# Surrogate-model predictions for known or invented materials

amorphous SiO2/HfO2 with an oxide layer of 75% Na and 25% Sc / ML-r2SCAN meta-GGA (remark: a learned potential made the glass; this method failed a lab check; the HfO2 is largely crystalline) / threshold shift -1.308 V
rhombohedral YSc$_3$S$_6$ (space group R-3) / ML-HSE06, on the structure from r2SCAN+rVV10 / electronic permittivity in HSE06 6.11
trigonal Y$_8$GaPtC$_4$ (space group P3m1) / ML-r2SCAN meta-GGA / shear modulus 37.0 GPa
R3m Ga$_3$PO$_7$(11-20)/R-3 In$_6$WO$_{12}$(11-20) heterojunction / ML-r2SCAN+rVV10 with HSE06 band edges / valence offset (film less substrate) -0.43 eV
F-43m AlSb(110)/Pnma Sr$_2$Ge(001) heterojunction / ML-r2SCAN+rVV10 with HSE06 band edges / valence offset (film less substrate) -0.52 eV
tetragonal Nb$_3$ZnH (space group P4$_2$/mmc) / ML-r2SCAN meta-GGA / resistivity at 300 K 43.6 μΩ cm
In$_{0.25}$Ga$_{0.75}$As$_{0.6875}$Sb$_{0.3125}$–Al$_{0.25}$In$_{0.75}$As heterointerface, strained to In$_{0.75}$Ga$_{0.25}$P (110) / ML-HSE06 + spin-orbit coupling (remark: this method failed a lab check) / electron barrier from the first layer into the second -0.06 eV
CoP–AlGaN$_2$(10-10) interface / ML-r2SCAN meta-GGA / interface energy 1.90 J/m²